- Mg3BCN4 in P2221: ML-r2SCAN (remark: without LO-TO splitting) top zone-centre optical mode 2468 cm-1
- monoclinic Li2MgF4 in P21/c: ML-r2SCAN (remark: without LO-TO splitting) top zone-centre optical mode 588 cm-1
- tetragonal AlNbO4 in I41/a: ML-r2SCAN (remark: without LO-TO splitting) top zone-centre optical mode 844 cm-1
- tetragonal GdBi2O4F in P4/mmm: ML-r2SCAN (remark: without LO-TO splitting) top zone-centre optical mode 539 cm-1